Output of a DFT surrogate for materials that may not exist (not calculations).

ML-r²SCAN gives a neutral Ac vacancy in Ac2O3 (space group C2/m) (Ac-rich) a formation energy before relaxation of 14 eV.